Estimated by a model fitted to DFT

| compound | symmetry | case | method | remark | result |
|---|---|---|---|---|---|
| 4H-SiC | P63mc | interstitial Cl next to interstitial Ni | ML-estimated HSE06 | shallow levels aren't counted | location of ε(+1/0) above the valence band edge 2.35 eV |
| β-Ga2O3 | - | 1NN complex of the V_O defect with substitutional Lu on the Ga site | estimated HSE06 | shallow levels aren't counted | thermodynamic +2/0 level above the valence band 2.87 eV |